Machine-learning estimates, not calculations

{"compound": "rutile TiO2", "space_group": "P42/mnm", "system": "Y on Ti's site next to interstitial Na", "method": "surrogate HSE", "remark": "shallow levels aren't counted", "transition level below conduction band (+2/0) [eV]": 3.01}
{"compound": "hafnia (HfO₂)", "space_group": "#29", "system": "interstitial lithium atom complexed with an interstitial sodium atom", "method": "surrogate HSE", "remark": "shallow levels aren't counted", "transition level below conduction band (+2/0) [eV]": 0.84}
{"compound": "HfSiO4", "space_group": "I41/amd", "system": "Mg on Hf's site next to Mo on Hf's site", "method": "ML-HSE", "remark": "shallow levels aren't counted", "transition level below conduction band (-2/-3) [eV]": 1.55}
{"compound": "zinc-blende InP", "space_group": "F-43m", "system": "Cd on In's site next to Nb on In's site", "method": "ML-estimated HSE", "remark": "shallow levels aren't counted", "transition level below conduction band (+1/0) [eV]": 0.3}
{"compound": "rhombohedral LAO", "system": "indium dopant on a lanthanum site complexed with an interstitial cobalt atom", "method": "ML-predicted HSE", "remark": "shallow levels aren't counted", "transition level below conduction band (0/-1) [eV]": 0.4}
{"compound": "α-quartz silicon dioxide", "system": "silicon-site vacancy complexed with an interstitial chromium atom", "method": "estimated HSE", "remark": "shallow levels aren't counted", "transition level below conduction band (-2/-3) [eV]": 0.61}
{"compound": "wurtzite beryllia", "system": "niobium dopant on a beryllium site complexed with a phosphorus dopant on an oxygen site", "method": "ML-HSE", "remark": "shallow levels aren't counted", "transition level below conduction band (+1/0) [eV]": 4.92}
{"compound": "ZrSiO4", "space_group": "I41/amd", "system": "Ba on Si's site next to interstitial Mn", "method": "ML-estimated HSE", "remark": "shallow levels aren't counted", "transition level below conduction band (+1/0) [eV]": 3.8}
{"compound": "4H-SiC", "space_group": "P63mc", "system": "Al on Si's site next to Te on C's site", "method": "surrogate HSE", "remark": "shallow levels aren't counted", "transition level below conduction band (+1/-1) [eV]": 0.28}
{"compound": "rutile stannic oxide", "system": "manganese dopant on a tin site complexed with a sulfur dopant on an oxygen site", "method": "estimated HSE", "remark": "shallow levels aren't counted", "transition level below conduction band (+2/0) [eV]": 1.33}
{"compound": "alpha-aluminum oxide", "system": "beryllium dopant on an aluminum site complexed with an interstitial sodium atom", "method": "ML-estimated HSE", "remark": "shallow levels aren't counted", "transition level below conduction band (0/-2) [eV]": 0.02}
{"compound": "argutite (germania)", "system": "molybdenum dopant on a germanium site complexed with a sodium dopant on a germanium site", "method": "ML-predicted HSE", "remark": "shallow levels aren't counted", "transition level below conduction band (+1/0) [eV]": 3.05}